At the ML-r²SCAN level, MgMo on amorphous SiO2 (remark: a learned potential made the glass; this method failed a lab check) shows a metal gate effective work function of 3.35 eV.
According to ML-r²SCAN, Sr$_2$Si$_3$O$_8$ (space group No. 4) has a low-frequency dielectric constant of 7.6.
At the ML-r²SCAN+rVV10 with HSE06 band edges level, nickel(111) on tantalum pentoxide (100) shows an n-type barrier height of 0.95 eV.
At the ML-HSE06+SOC level, the Si$_{1-x}$Ge$_x$ (x = 0.90625)/MgS$_{1-x}$Te$_x$ (x = 0.125) heterojunction (substrate: GaAs(001)) (remark: this method failed a lab check) shows a valence band offset of Si$_{0.09375}$Ge$_{0.90625}$ with respect to MgS$_{0.875}$Te$_{0.125}$ of 2.12 eV.
According to ML-r²SCAN, La2Sc9In8Ga6Ru (space group I-43m) has a compression modulus of 74 GPa.
According to ML-r²SCAN, CsB(CO$_3$)$_2$ (space group No. 2) has a m$_h$* of 13.8 m0.
At the ML-RPBE level, a NiSnSe(201) slab (space group No. 198) shows a N adsorption energy (RPBE) of 1.45 eV.
At the ML-r²SCAN level, MgIn2SnN4 (space group Pmn21) shows a shear modulus of elasticity of 61 GPa.
According to ML-r²SCAN+rVV10, melt-quenched amorphous Se-As-Te (27 at.% As and 10 at.% Te, balance Se) (remark: a learned potential made the glass) has a density of 4.55 g cm⁻³.
At the ML-r²SCAN level, ErPt$_2$ in contact with 4H-SiC(000$\bar{1}$) shows an areal energy density of the interface of 1.07 J/m^2.
At the ML-r²SCAN level, PNbAs (space group No. 129) shows an intrinsic resistivity at 300 K of 34.9 uOhm cm.
At the ML-r²SCAN level, melt-quenched amorphous HfSiON (25.8 at.% Hf, 12.7 at.% Si, 30.8 at.% O and 30.8 at.% N) (remark: a learned potential made the glass) shows a dielectric constant κ (static) of 17.9.
According to ML-r²SCAN, K$_2$Cd$_2$Si$_2$O$_7$ (space group No. 162) has a compression modulus of 109 GPa.
At the ML-r²SCAN level, a crystalline BiTiN$_2$ gate electrode on a-HfSiO$_4$, with 2 interfacial O atoms per nm² (remark: a learned potential made the glass; this method failed a lab check) shows a metal gate effective work function of 4.60 eV.
According to ML-r²SCAN with HSE06 band edges, a Eu-on-Zn substitution in CZTS (space group No. 82) (in the growth that favours it most) (remark: further charges may be stable) has a formation energy for E$_F$ in the middle of the band gap of 1.58 eV.
At the ML-r²SCAN+rVV10 with HSE06 band edges level, a P-on-S substitution in RbYS$_2$ (space group No. 166) (remark: further charges may be stable) shows an acceptor ionization energy (0/1-) of 1.35 eV.
At the ML-PBEsol level, TaV$_4$Ru$_5$ (space group No. 123) shows a compression modulus of 269 GPa.
According to ML-HSE06+SOC, In0.125Ga0.875As/In0.375Ga0.625As on InAs(001) (remark: this method failed a lab check) has a conduction band offset of In$_{0.375}$Ga$_{0.625}$As with respect to In$_{0.125}$Ga$_{0.875}$As of -0.05 eV.
At the ML-r²SCAN+U+rVV10 level, Na3CeI4Br2 (space group #5) shows a conduction-band effective mass of 48 m0.
According to ML-r²SCAN, a Ta$_7$B$_2$Sb$_2$C$_4$N(111) slab (space group No. 47) has a γ$_{surf}$ of 1.15 J/m^2.
At the ML-r²SCAN level, PtTiO$_4$ (space group No. 74) (temperature: 300) shows an isotope-pure κ$_{ph}$ at T = 300 K, averaged over directions (BTE, r2SCAN) of 16.3 W m-1 K-1.
According to ML-HSE06, a Zr-on-La substitution in KLaTe$_2$ (space group No. 166) (remark: further charges may be stable) has a (1+/0) defect level above the top of the valence band of 1.64 eV.
At the ML-r²SCAN+rVV10 with HSE06 band edges level, orthorhombic SrCaGe(001) with an orthorhombic SrCaSn(100) overlayer, coincidence cell 2 shows a valence band offset of SrCaSn with respect to SrCaGe of -0.07 eV.
At the ML-r²SCAN level, the lithium–magnesium anti-site defect pair in LiMg$_2$Tl (space group No. 225) (charge: 0) shows a defect formation energy E$_{form}$ of a closely spaced antisite pair of 0.11 eV.